Estimated by a model fitted to DFT

When cubic LaTe(100) deposited on cubic Rb$_{2}$O(110) is calculated with ML-predicted r2SCAN+rVV10 (remark: this method failed a lab check: work of separation), the W$_{sep}$ is 1.17 J/m^2.
When δ-TaNi$_{3}$(010) deposited on rhombohedral Ca$_{2}$Pt$_{3}$O$_{8}$(0001) is calculated with ML-predicted r2SCAN+rVV10 (remark: this method failed a lab check: work of separation), the W$_{sep}$ is 3.33 J/m^2.
When Nb(110) on InTaO4(−111) (wolframite structure) is calculated with ML-predicted r2SCAN+rVV10 (remark: this method failed a lab check: a work of adhesion's change between two substrates), the W$_{sep}$ is 2.59 J/m^2.
When cubic TiIr$_{3}$(111) deposited on orthorhombic Mo$_{2}$C(010) is calculated with ML-predicted r2SCAN+rVV10, the W$_{sep}$ is 5.17 J/m^2.
We ran ML-predicted r2SCAN+rVV10 on I4/mcm CuAl2(211) on P-43m Cu3TaSe4(110) (remark: this method failed a lab check: work of separation) and found that its W$_{sep}$ is 0.98 J/m^2.
We ran ML-predicted r2SCAN+rVV10 on tetragonal NbAs(101) deposited on hexagonal Nb$_{4}$AlC$_{3}$(0001) and found that its W$_{sep}$ is 3.72 J/m^2.
When cubic LiCl(100) deposited on rhombohedral CdCN$_{2}$(01-12) is calculated with ML-predicted r2SCAN+rVV10, the W$_{sep}$ is 0.55 J/m^2.
We ran ML-predicted r2SCAN+rVV10 on monoclinic ZrSe$_{3}$(001) deposited on hexagonal ZnO(11-20) and found that its W$_{sep}$ is 0.45 J/m^2.
When Fm-3m Co2MnAl(100) on P-3m1 TiS2(0001) is calculated with ML-predicted r2SCAN+rVV10 (remark: this method failed a lab check: work of separation), the W$_{sep}$ is 2.2 J/m^2.
We ran ML-predicted r2SCAN+rVV10 on B2 TmTl(100) deposited on trigonal Ti$_{3}$O(0001) and found that its W$_{sep}$ is 3.35 J/m^2.
We ran ML-predicted r2SCAN+rVV10 on bct In(001) deposited on antifluorite Ir$_{2}$P(111) and found that its W$_{sep}$ is 2.51 J/m^2.
When P2/c NiWO4(120) on Pbcn Rh2O3(100) is calculated with ML-predicted r2SCAN+rVV10, the W$_{sep}$ is 1.94 J/m^2.
We ran ML-predicted r2SCAN+rVV10 on hexagonal YB$_{2}$(10-11) deposited on cubic LuMg(110) and found that its W$_{sep}$ is 2.24 J/m^2.
We ran ML-predicted r2SCAN+rVV10 on F-43m CdTe(111)A on R-3m Sr3P2O8(0001) and found that its W$_{sep}$ is 0.45 J/m^2.
When tetragonal Ir$_{3}$Si(001) deposited on cubic LaZn(110) is calculated with ML-predicted r2SCAN+rVV10, the W$_{sep}$ is 4.16 J/m^2.
We ran ML-predicted r2SCAN+rVV10 on cubic SrTl(100) deposited on tetragonal Ba$_{2}$CaWO$_{6}$(110) (remark: this method failed a lab check: work of separation) and found that its W$_{sep}$ is 1.98 J/m^2.
When cubic Nb$_{3}$Sn(100) deposited on β-ThCl$_{4}$(001) is calculated with ML-predicted r2SCAN+rVV10 (remark: this method failed a lab check: work of separation), the W$_{sep}$ is 0.98 J/m^2.
We ran ML-predicted r2SCAN+rVV10 on Fm-3m TbAs(100) on Fm-3m LaTe(100) and found that its W$_{sep}$ is 1.04 J/m^2.
When W(110) deposited on PdSi(111) (MnP type) is calculated with ML-predicted r2SCAN+rVV10 (remark: this method has passed no lab check, and failed one on pairs that react), the W$_{sep}$ is 4.24 J/m^2.
When I4/mmm Mn2Au(110) on P-6m2 WC(10-10) is calculated with ML-predicted r2SCAN+rVV10, the W$_{sep}$ is 3.56 J/m^2.
We ran ML-predicted r2SCAN+rVV10 on rutile-type IrO$_{2}$(100) deposited on cubic Laves phase MgCu$_{2}$(111) and found that its W$_{sep}$ is 4.37 J/m^2.
We ran ML-predicted r2SCAN+rVV10 on Au(111) deposited on ZrO$_{2}$(111) (baddeleyite structure) (remark: this method failed a lab check: a work of adhesion's change between two substrates) and found that its W$_{sep}$ is 0.68 J/m^2.
We ran ML-predicted r2SCAN+rVV10 on tetragonal TiAlN$_{2}$(001) [rock salt (100)] deposited on orthorhombic Ru$_{2}$Si(001) and found that its W$_{sep}$ is 3.58 J/m^2.
When the trigonal Ni2In3(0001)/rhombohedral RbLaS2(0001) interface is calculated with ML-predicted r2SCAN+rVV10 (remark: this method failed a lab check: work of separation), the W$_{sep}$ is 0.32 J/m^2.